Output of a DFT surrogate for real and hypothetical materials (not first-principles results):

Crystal, Symmetry, Case, Theory, Remark, Result
amorphous niobium silicon titanium oxide (Nb0.4Si0.33Ti0.27O2.2), -, -, ML-r2SCAN+rVV10, a learned potential made the glass, density 3.5 g/cm³
Ba3Li3LaMg6As8, P-3m1, "Al on Mg's site, in the growth that favours it most", ML-r2SCAN+rVV10 with HSE06 band edges, further charges may be stable, defect formation energy at mid-gap -0.1 eV